Rough figures, taken from calculations and perturbed at random.

Question: For Ta incorporated on the Zr sublattice neighboring Y incorporated on the Zr sublattice (Ta<sub>Zr</sub>–Y<sub>Zr</sub>) in baddeleyite (ZrO<sub>2</sub>), what is the pair binding energy (positive = bound) for (Ta<sub>Zr</sub>-Y<sub>Zr</sub>)<sup>•</sup> formed from Ta<sub>Zr</sub><sup>•</sup> + Y<sub>Zr</sub><sup>×</sup> in approximate PBE0? Answer: -0.3 eV.
The pair binding energy (positive = bound) for (Mg<sub>Hf</sub>-Ta<sub>Hf</sub>)′′′′′ formed from Mg<sub>Hf</sub>′′ + Ta<sub>Hf</sub>′′′ that approximate DFT-HSE06 assigns to Mg incorporated on the Hf sublattice neighboring Ta incorporated on the Hf sublattice (Mg<sub>Hf</sub>–Ta<sub>Hf</sub>) in monoclinic ZrHfO<sub>4</sub> (Pc, chemically ordered alloy) (remark: some electrons of Mg_Hf–Ta_Hf(-5) may be the host's own; Mg_Hf–Ta_Hf(-5) may not be converged; some electrons of Ta_Hf(-3) may be the host's own) is about -0.6 eV.
Question: For N incorporated on the O sublattice neighboring Y incorporated on the Al sublattice (N<sub>O</sub>–Y<sub>Al</sub>) in sapphire (Al<sub>2</sub>O<sub>3</sub>) (remark: N_O–Y_Al(+4) may not be converged; the host may rearrange around N_O–Y_Al(+4); N_O(+4) may not be converged), what is the pair binding energy (positive = bound) for E<sub>F</sub> at the VBM in approximate DFT-HSE06? Answer: about 0.61 eV.
This section concerns N incorporated on the O sublattice neighboring Ti incorporated on the Hf sublattice (N<sub>O</sub>–Ti<sub>Hf</sub>) in baddeleyite-type HfO<sub>2</sub>, whose pair binding energy (positive = bound) for E<sub>F</sub> at the CBM in approximate DFT-HSE06 is -0.55 eV.
With approximate DFT-HSE06, the pair binding energy (positive = bound) for E<sub>F</sub> at the VBM for C on Si's site next to interstitial Fe in diamond cubic Si (Fd-3m) is about 0.00 eV.
In the case of Be incorporated on the Si sublattice neighboring Ti incorporated on the Si sublattice (Be<sub>Si</sub>–Ti<sub>Si</sub>) in 4H-SiC, the pair binding energy (positive = bound) for (Be<sub>Si</sub>-Ti<sub>Si</sub>)′ formed from Be<sub>Si</sub>′ + Ti<sub>Si</sub><sup>×</sup> from approximate DFT-r2SCAN is 0.04 eV.
